Rough figures, taken from calculations and perturbed at random

According to approximate HSE06, Mg on the Hf site next to Zr on the Hf site in ferroelectric orthorhombic HfO2 (remark: the host may rearrange around Mg_Hf(0)) has a binding energy, neutral complex from neutral partners of 0.14 eV.